amorphous Y50Mo50 oxynitride with 30% N by ML-r2SCAN+rVV10 (remark: a learned potential made the glass) -> formation energy -2.61 eV/atom
amorphous As47La16Te37 by ML-r2SCAN+rVV10 (remark: a learned potential made the glass) -> formation energy -0.31 eV/atom
amorphous GaKSiOx (Ga:K:Si = 56:29:15) by ML-r2SCAN+rVV10 (remark: a learned potential made the glass) -> formation energy -2.24 eV/atom
amorphous Si60Ni29B11 oxide by ML-r2SCAN+rVV10 (remark: a learned potential made the glass) -> formation energy -2.67 eV/atom
amorphous ZnAlSnInOx (Zn:Al:Sn:In = 33:29:22:16) by ML-r2SCAN+rVV10 (remark: a learned potential made the glass) -> formation energy -2.13 eV/atom
amorphous SiC (atomic ratio Si:C = 49:51, mass density 2.500 g cm⁻³) by ML-r2SCAN+rVV10 (remark: a learned potential made the glass) -> formation energy 0.26 eV/atom
amorphous potassium germanium oxide (Ge/(K+Ge) = 0.14) by ML-r2SCAN+rVV10 (remark: a learned potential made the glass) -> formation energy -1.75 eV/atom
amorphous Si-Ca-O-N (cation ratio Si:Ca = 90:10, N/(N+O) = 0.59) by ML-r2SCAN+rVV10 (remark: a learned potential made the glass) -> formation energy -1.82 eV/atom
amorphous Ge-O-N (N/(N+O) = 0.22) by ML-r2SCAN+rVV10 (remark: a learned potential made the glass) -> formation energy -1.35 eV/atom
amorphous Al32Cu24P23Y21 oxide by ML-r2SCAN+rVV10 (remark: a learned potential made the glass) -> formation energy -2.88 eV/atom
amorphous Ni–Nb–B (80 at.% Ni, 11 at.% Nb and 9 at.% B) by ML-r²SCAN (remark: a learned potential made the glass) -> formation energy -0.05 eV/atom
amorphous In57Sb34Hf9 oxide by ML-r2SCAN+rVV10 (remark: a learned potential made the glass) -> formation energy -1.92 eV/atom
amorphous HfTaAlOx (Hf:Ta:Al = 36:36:28) by ML-r2SCAN+rVV10 (remark: a learned potential made the glass) -> formation energy -3.32 eV/atom
amorphous Mo–Si–B (15 at.% Mo, 35 at.% Si and 50 at.% B, mass density 2.169 g cm⁻³) by ML-r2SCAN+rVV10 (remark: a learned potential made the glass) -> formation energy 0.23 eV/atom
amorphous W–S (27 at.% W and 73 at.% S) by ML-r2SCAN+rVV10 (remark: a learned potential made the glass) -> formation energy -0.54 eV/atom
amorphous Ni–As–Sb–Se (8 at.% Ni, 25 at.% As, 23 at.% Sb and 44 at.% Se) by ML-r2SCAN+rVV10 (remark: a learned potential made the glass) -> formation energy -0.11 eV/atom
amorphous Si-Ba-Zr-O-N (cation ratio Si:Ba:Zr = 74:20:6, N/(N+O) = 0.28) by ML-r2SCAN+rVV10 (remark: a learned potential made the glass) -> formation energy -2.54 eV/atom
amorphous Si0.934B0.066:H (24 at.% H, mass density 2.313 g cm⁻³) by ML-r2SCAN+rVV10 (remark: a learned potential made the glass) -> formation energy 0.26 eV/atom
amorphous Ge–As–Te–S (14 at.% Ge, 28 at.% As, 23 at.% Te and 35 at.% S) by ML-r2SCAN+rVV10 (remark: a learned potential made the glass) -> formation energy -0.06 eV/atom
amorphous Ge–Sb–S (46 at.% Ge, 19 at.% Sb and 35 at.% S) by ML-r2SCAN+rVV10 (remark: a learned potential made the glass) -> formation energy -0.05 eV/atom
amorphous Ag–Sb–Se (20 at.% Ag, 35 at.% Sb and 45 at.% Se) by ML-r2SCAN+rVV10 (remark: a learned potential made the glass) -> formation energy -0.10 eV/atom
amorphous HfBaTiOx (Hf:Ba:Ti = 53:29:18) by ML-r2SCAN+rVV10 (remark: a learned potential made the glass) -> formation energy -3.58 eV/atom
amorphous Ni–Co–P (73 at.% Ni, 6 at.% Co and 21 at.% P) by ML-r²SCAN (remark: a learned potential made the glass) -> formation energy -0.26 eV/atom
amorphous In/Sn-doped ZnO (15 cation % In and 8 cation % Sn) by ML-r2SCAN+rVV10 (remark: a learned potential made the glass) -> formation energy -1.60 eV/atom